Surrogate-model predictions

ML-r2SCAN+rVV10 run on LaNbO4(22-1)/Ag2BaGeS4(100) interface finished: ideal work of separation (W_sep) = 1 J/m2